Task: estimate the ML-r²SCAN result for La3VCu6NiPd (space group Pmma, no. 51).
Answer: estimated energy band gap 0.00 eV